Values estimated by a neural network for possibly hypothetical materials (not calculations).

| formula | symmetry | case | method | remark | result |
|---|---|---|---|---|---|
| Na2PO3I | C2/c | Ni substitutional on O (NiO) | ML-DFT-HSE06 | further charges may be stable | transition level above valence band (0/-1) 3.2 eV |
| K12Rb6Hg3Sb8 | P2_1/c | - | ML-r²SCAN+rVV10 | - | static dielectric constant 12 |
| LiGaS2 | R-3m | - | ML-DFT-r2SCAN | - | mean linear thermal expansion at 300 K 25 ppm/K |
| CaY2S4 | Pnma | F on S's site | ML-DFT-HSE06 | further charges may be stable | transition level above valence band (+1/0) 2.6 eV |
| 1L-HfS2/TiC(100) | - | - | ML-r²SCAN+rVV10 | - | unrelaxed work of separation 0.5 J/m² |
| Cs2HgCd2Te3Se | C2 | temperature: 300 | ML-DFT-r2SCAN | - | mean lattice thermal conductivity with one isotope of each element at 300 K by the Boltzmann equation in r2SCAN 0.29 W/(m K) |
| BaTixGe1−xO3 (x = 0.5)/NaSbO3 heterojunction, (001) orientation, at the in-plane lattice constant of KNbO3 | - | - | an ML model of a dielectric-dependent hybrid+SOC | this method failed a lab check | hole barrier from the first layer into the second 0.7 eV |
| MgTiO3 | Pm-3m | - | ML-PBE0 | - | electronic permittivity 5.0 |